Surrogate-model predictions

We ran estimated r2SCAN+rVV10 on P4/mbm Mo3B2(100) on Pnma LaInO3(001) (remark: this method failed a lab check: work of separation) and found that its separation work is 2.91 J/m2.

We ran estimated r2SCAN+rVV10 on Pm-3n Mo3Ga(100) on I4/mmm Ca4Bi2O(001) (remark: this method failed a lab check: work of separation) and found that its separation work is 2.08 J/m2.

When the Ru(10-10) (P6_3/mmc)/RbLuS2(0001) (R-3m) interface is calculated with estimated r2SCAN+rVV10 (remark: this method failed a lab check: work of separation), the separation work is 0.55 J/m2.

We ran estimated r2SCAN+rVV10 on Pnma SrRuO3(010) on I4/mmm TiGa3(001) and found that its separation work is 3.87 J/m2.

We ran estimated r2SCAN+rVV10 on P63/mmc Nb2GaC(10-10) on Cmcm NiB(010) and found that its separation work is 2.22 J/m2.

When the YCu5(10-10) (P6/mmm)/InBi(001) (P4/nmm) interface is calculated with estimated r2SCAN+rVV10, the separation work is 1.29 J/m2.

When the ScB2(0001) (P6/mmm)/InSb(111)A (F-43m) interface is calculated with estimated r2SCAN+rVV10 (remark: this method failed a lab check: work of separation), the separation work is 2.23 J/m2.

We ran estimated r2SCAN+rVV10 on the SrCl2(111) (Fm-3m)/Ca2AsI(0001) (R-3m) interface and found that its separation work is 0.44 J/m2.

We ran estimated r2SCAN+rVV10 on the CuGaS2(110) (I-42d)/CdF2(110) (Fm-3m) interface and found that its separation work is 1.12 J/m2.

We ran estimated r2SCAN+rVV10 on P-62m CaAgAs(10-10) on P-421m AgYTe2(001) and found that its separation work is 1.07 J/m2.

When the ScPt3(100) (Pm-3m)/ThSe2(100) (Pnma) interface is calculated with estimated r2SCAN+rVV10 (remark: this method failed a lab check: work of separation), the separation work is 1.67 J/m2.

When the Nb2AlC(0001) (P6_3/mmc)/IrGe4(10-10) (P3_121) interface is calculated with estimated r2SCAN+rVV10, the separation work is 3.99 J/m2.

When the UO3(110) (Pm-3m)/MgGeAs2(001) (I-42d) interface is calculated with estimated r2SCAN+rVV10, the separation work is 1.44 J/m2.

When the BiVO4(010) (C2/c)/CaCN2(01-12) (R-3m) interface is calculated with estimated r2SCAN+rVV10, the separation work is 0.85 J/m2.

When the LaMg(110) (Pm-3m)/Sr3SiO(001) (Pnma) interface is calculated with estimated r2SCAN+rVV10 (remark: this method failed a lab check: work of separation), the separation work is 0.75 J/m2.

We ran estimated r2SCAN+rVV10 on P-3m1 Sc2C(01-11) on C2/m CuAl(10-1) and found that its separation work is 2.68 J/m2.

We ran estimated r2SCAN+rVV10 on the LaS(100) (Fm-3m)/YCuO2(11-20) (P6_3/mmc) interface (remark: this method failed a lab check: work of separation) and found that its separation work is 1.49 J/m2.

We ran estimated r2SCAN+rVV10 on I4/mmm Mn2Au(110) on Pm-3m YPt3(110) and found that its separation work is 3.69 J/m2.

When the FeAl6(111) (Cmcm)/FeNi3(100) (Pm-3m) interface is calculated with estimated r2SCAN+rVV10, the separation work is 4.44 J/m2.

When the Tb(10-10) (P6_3/mmc)/K(110) (Im-3m) interface is calculated with estimated r2SCAN+rVV10, the separation work is 0.49 J/m2.

We ran estimated r2SCAN+rVV10 on the Mo5Si3(100) (I4/mcm)/HfSiS(001) (P4/nmm) interface and found that its separation work is 2 J/m2.

When Pm-3m TmAu(100) on Pm-3m LuPd(110) is calculated with estimated r2SCAN+rVV10, the separation work is 2.76 J/m2.

We ran estimated r2SCAN+rVV10 on the TaTe2(20-1) (C2/m)/YZn(110) (Pm-3m) interface and found that its separation work is 1.42 J/m2.

We ran estimated r2SCAN+rVV10 on C2/m Pt3Si(110) on Pa-3 RuTe2(100) (remark: this method failed a lab check: work of separation) and found that its separation work is 1.64 J/m2.

We ran estimated r2SCAN+rVV10 on the LuIr2(111) (Fd-3m)/YAlO3(110) (Pnma) interface (remark: this method failed a lab check: work of separation) and found that its separation work is 2.27 J/m2.

We ran estimated r2SCAN+rVV10 on Cmc21 BaMgF4(010) on Pa-3 PtP2(110) and found that its separation work is 0.45 J/m2.

We ran estimated r2SCAN+rVV10 on the TiTc(110) (Pm-3m)/Pt(100) (Fm-3m) interface and found that its separation work is 5.74 J/m2.

When Ru(0001) on YB-ended YB2(11−21) (aluminium diboride structure) is calculated with estimated r2SCAN+rVV10 (remark: this method has passed no lab check, and failed one on pairs that react), the ideal work of separation (W_sep) is 4.39 J/m2.

When the LaMg2(100) (Fd-3m)/Cu2SiS3(010) (Cc) interface is calculated with estimated r2SCAN+rVV10 (remark: this method failed a lab check: work of separation), the separation work is 1.9 J/m2.

When the TiAl(110) (P4/mmm)/ZnSe(110) (F-43m) interface is calculated with estimated r2SCAN+rVV10 (remark: this method failed a lab check: work of separation), the separation work is 1.34 J/m2.

When the K2Se(110) (Fm-3m)/AlGaN2(010) (Pmc2_1) [wurtzite (10-10)] interface is calculated with estimated r2SCAN+rVV10, the separation work is 0.97 J/m2.

When Fd-3m LaRh2(111) on I4/mcm V5Si3(101) is calculated with estimated r2SCAN+rVV10, the separation work is 3.51 J/m2.